Estimates from a network trained on simulations for possibly hypothetical materials (not calculations):

crystal	method	remark	electron barrier [eV]
Fe3Si on Si(001), with segregated In	ML-r²SCAN with HSE06 band edges	this method failed a lab check	0.5
LaRh$_{2}$ on top of InAlAs$_{2}$(110)	ML-r²SCAN with HSE06 band edges	this method failed a lab check	0.4
TiAl2 on AlN(10-10)	ML-r²SCAN with HSE06 band edges	this method failed a lab check	2.5
TiCu$_{2}$Al on top of GaN(10$\bar{1}$0)	ML-r²SCAN with HSE06 band edges	this method failed a lab check	0.7
HfPd$_{3}$ on top of 4H-SiC(000$\bar{1}$)	ML-r²SCAN with HSE06 band edges	this method failed a lab check	1.2
ScNiGa$_{2}$ on top of Si(111), with H segregation	ML-r²SCAN with HSE06 band edges	this method failed a lab check	0.3
YTe on top of AlN(0001)	ML-r²SCAN with HSE06 band edges	this method failed a lab check	1.2
Ti2Pd3 on InGaP2(110)	ML-r²SCAN with HSE06 band edges	this method failed a lab check	0.8
WSi2 on AlGaAs2(110)	ML-r²SCAN with HSE06 band edges	this method failed a lab check	0.9
La$_{2}$Sn$_{5}$ on top of Ga$_{2}$AsSb(001)	ML-r²SCAN with HSE06 band edges	this method failed a lab check	-0.1
Ta2B on Ga2AsP(001)	ML-r²SCAN with HSE06 band edges	this method failed a lab check	0.9
Mg$_{2}$Y on top of InAlP$_{2}$(001)	ML-r²SCAN with HSE06 band edges	this method failed a lab check	0.8
MoAl$_{5}$ on top of 4H-SiC(0001)	ML-r²SCAN with HSE06 band edges	this method failed a lab check	1.4
TiAl$_{3}$ on top of GaSb(110)	ML-r²SCAN with HSE06 band edges	this method failed a lab check	0.3
YIn on top of AlSb(110)	ML-r²SCAN with HSE06 band edges	this method failed a lab check	0.7
Hf$_{5}$Si$_{3}$ on top of β-Ga$_{2}$O$_{3}$($\bar{2}$01)	ML-r²SCAN with HSE06 band edges	this method failed a lab check	-0.2